Values estimated by a neural network for materials that may not exist (not calculations):

tetragonal Fe2 Mo1 V5 (I4/mmm, No. 139)
functional: ML-r2SCAN meta-GGA
ε″ (interband, 3 eV): 24.2

SrMgCu4 (F-43m)
functional: ML-r2SCAN meta-GGA
L*: 83.6

tetragonal Ge1 O6 Ru2 (P4_2/mnm, No. 136)
functional: ML-r2SCAN meta-GGA
net magnetic moment μ: 0.000 μB per atom

hexagonal Cs1 Cu1 K4 Sb2 (P6_3/mmc, No. 194)
functional: ML-r2SCAN with spin–orbit coupling
CB spin-splitting coefficient α: 0.0000 eV Å

BaAcLiSe3 (Cmcm)
functional: ML-r2SCAN+rVV10 and r2SCAN
Fröhlich α (electrons): 2.09

GdLa3S6 (P21/m)
functional: ML-r2SCAN meta-GGA
C13: 53 GPa

monoclinic Ag2 Cu1 Fe1 O4 (P2/m, No. 10)
functional: ML-r2SCAN+U
saturation magnetization: 0.003 T

tetragonal Cu2 Nb1 Pt1 (I4/mmm, No. 139)
functional: ML-r2SCAN meta-GGA
ε″ (interband, 2 eV): 26.1

hexagonal C1 Cr2 Mg1 (P6_3/mmc, No. 194)
functional: ML-DFT (PBEsol)
modulus of the electron spin polarization P(E_F): 0.7 %

Pm-3m MgAg(110) on Fm-3m CaF2(110)
functional: ML-r2SCAN+rVV10
shortest interatomic distance across the interface: 2.03 angstrom

triclinic Cl1 Cu1 H9 N5 P9 (P-1, No. 2)
functional: ML-r2SCAN+rVV10 shifted to the HSE06 gap
energy at which direct absorption first reaches 10 per micrometre: 3.70 eV

monoclinic Au3 Ba2 Pt5 Sc9 Y6 (C2/m, No. 12)
functional: ML-r2SCAN meta-GGA
spectral reflectance R(λ) at 633 nm: 53.6 %

orthorhombic Al2 O6 Zn3 (Cmce, No. 64)
functional: ML-HSE06 hybrid DFT
Δn: 0.024

Hf2Ir3Cu (P4mm)
functional: ML-r2SCAN meta-GGA
C44: 106.7 GPa

orthorhombic Mo3 O12 Ta4 (Pnma, No. 62)
functional: ML-r2SCAN+U
Θ_D: 474 K

trigonal Ca1 Cl6 K1 Tl1 (P-31c, No. 163)
functional: ML-r2SCAN+rVV10 shifted to the HSE06 gap
energy at which direct absorption first reaches 1 per micrometre: 4.00 eV